- Re(0001) on Ca-ended CaSnO3(010) (orthorhombic perovskite structure): ML-r2SCAN+rVV10 with HSE06 band edges electron barrier 0.4 eV
- Ga(010) on Ca-ended CaZrO3(010) (orthorhombic perovskite structure): ML-r2SCAN+rVV10 with HSE06 band edges electron barrier 1.6 eV
- gold(111) bonded to lanthanum phosphate (010): ML-r2SCAN+rVV10 with HSE06 band edges electron barrier 4.4 eV
- copper(111) bonded to yttrium oxyfluoride (0001): ML-r2SCAN+rVV10 with HSE06 band edges electron barrier 3.3 eV
- strontium(111) bonded to α-cristobalite-type silica(101): ML-r2SCAN+rVV10 with HSE06 band edges electron barrier 1.9 eV
- titanium aluminide (101) bonded to corundum-type gallium oxide (0001): ML-r2SCAN+rVV10 with HSE06 band edges electron barrier 0.6 eV
- Mo(110) on BiOCl(001) (matlockite structure): ML-r2SCAN+rVV10 with HSE06 band edges electron barrier -0.1 eV
- cadmium(0001) bonded to yttrium fluoride (010): ML-r2SCAN+rVV10 with HSE06 band edges electron barrier 3.4 eV
- gold(001) bonded to strontium oxide (110): ML-r2SCAN+rVV10 with HSE06 band edges electron barrier 2.4 eV
- copper(111) bonded to Sn-terminated calcium stannate (010): ML-r2SCAN+rVV10 with HSE06 band edges electron barrier 1.4 eV
- Hf(0001) on MgO(110) (rock salt structure): ML-r2SCAN+rVV10 with HSE06 band edges electron barrier 2.2 eV
- Os(0001) on SiO2(100) (rutile structure): ML-r2SCAN+rVV10 with HSE06 band edges electron barrier 3.0 eV